Estimated by a model fitted to DFT

Compound, Method, Ideal work of separation [J m-2]
P3112 V6C5(0001) on Pm-3m ThRh3(111), ML-predicted r2SCAN+rVV10, 4.83
hexagonal WN(10-12) on CrB-type NiB(111), ML-predicted r2SCAN+rVV10, 4.53